Estimated by a model fitted to DFT

At the surrogate r2SCAN+rVV10 level, P6/mmm HfB2(0001) on Fm-3m LaTe(100) shows a separation work of 2.43 J/m2. At the surrogate r2SCAN+rVV10 level, F-43m AlAs(111)A on P63/m PrBr3(10-10) shows a separation work of 0.34 J/m2. According to surrogate r2SCAN+rVV10, I4/mcm Hf2Si(001) on Fm-3m CdF2(111) (remark: this method failed a lab check: work of separation) has a separation work of 2.7 J/m2. According to surrogate r2SCAN+rVV10, MgCu2(100) (Fd-3m) on top of Sc3InN(100) (Pm-3m) has a separation work of 2.51 J/m2. According to surrogate r2SCAN+rVV10, CuAu(101) (P4/mmm) on top of TaN(100) (Fm-3m) has a separation work of 2.17 J/m2. According to surrogate r2SCAN+rVV10, P-3m1 MgBr2(0001) on P63/mmc TlInS2(0001) has a separation work of 0.18 J/m2. At the surrogate r2SCAN+rVV10 level, NbB2(0001) (P6/mmm) on top of ZnTe(111)B (F-43m) (remark: this method failed a lab check: work of separation) shows a separation work of 2.45 J/m2. At the surrogate r2SCAN+rVV10 level, W(111) (Im-3m) on top of LaN(100) (Fm-3m) (remark: this method failed a lab check: work of separation) shows a separation work of 2.87 J/m2. According to surrogate r2SCAN+rVV10, Im-3m K(111) on P-3m1 SiTe2(0001) has a separation work of 1.01 J/m2. At the surrogate r2SCAN+rVV10 level, La2BiO2(101) (I4/mmm) on top of SrMg(110) (Pm-3m) shows a separation work of 1.46 J/m2. According to surrogate r2SCAN+rVV10, Ni(100) (Fm-3m) on top of NbN(10-10) (P-6m2) has a separation work of 3.2 J/m2. According to surrogate r2SCAN+rVV10, RbN3(001) (I4/mcm) on top of Hg3S2Cl2(100) (I2_13) has a separation work of 0.4 J/m2.